# Properties predicted by machine learning for known or invented materials

Formula; Space group; Functional; Result
Ta21V9Co2W7Au; Cmm2; ML-r²SCAN; v_t 2.33 km s⁻¹
La2CuSb2Au; P1, triclinic; ML-r²SCAN; ρ 8.22 g/cm3